Mo₂B–GaAs(100) interface
functional: ML-r2SCAN
energy per unit interface area: 1.7 J/m^2

VRh–ZnO(0001) interface
functional: ML-r2SCAN
energy per unit interface area: -1.1 J/m^2